Rough figures, taken from calculations and perturbed at random

| Compound | Space group | System | Functional | Result |
|---|---|---|---|---|
| monoclinic HfO2 | P21/c | substitutional Sn on the Hf sublattice paired with interstitial Li | approximate HSE06 | stabilization energy of the pair in Sn_Hf(-2) + Li_i(+1) → Sn_Hf–Li_i(-1) 0.92 eV |
| α-Al2O3 | - | Y_Al substitution paired with an O atom at an interstitial site | approximate HSE06 | binding energy (positive if they attract) (Fermi level at mid-gap) 0.49 eV |